Estimates for ideal, clean interfaces

{"formula": "film of PaIr3(100) on InSb(100)", "xc": "surrogate r²SCAN+rVV10", "remark": "this method failed a lab check: work of separation", "work of interfacial separation [J/m^2]": 3.32}
{"formula": "film of Ag3PO4(100) on SrHBr(001)", "xc": "surrogate r²SCAN+rVV10", "work of interfacial separation [J/m^2]": 0.77}
{"formula": "Pnma Cr3C(001) on Fm-3m Rh(100)", "xc": "surrogate r²SCAN+rVV10", "work of interfacial separation [J/m^2]": 6.02}
{"formula": "Pm-3m LaMg(100) on Fm-3m NaBr(100)", "xc": "surrogate r²SCAN+rVV10", "remark": "this method failed a lab check: work of separation", "work of interfacial separation [J/m^2]": 0.32}
{"formula": "Al3Sc(111) deposited on WO3(−101)", "xc": "surrogate r²SCAN+rVV10", "remark": "this method failed a lab check: a work of adhesion's change between two substrates", "work of separation (WoS) [J/m^2]": 1.43}
{"formula": "film of Ta2C(01-11) on ZrMo2(110)", "xc": "surrogate r²SCAN+rVV10", "work of interfacial separation [J/m^2]": 4.21}
{"formula": "film of Mo5Ge3(110) on NaI(100)", "xc": "surrogate r²SCAN+rVV10", "remark": "this method failed a lab check: work of separation", "work of interfacial separation [J/m^2]": 0.67}
{"formula": "film of AlGaN2(010) [wurtzite (10-10)] on Cu2MgSiS4(110)", "xc": "surrogate r²SCAN+rVV10", "work of interfacial separation [J/m^2]": 0.86}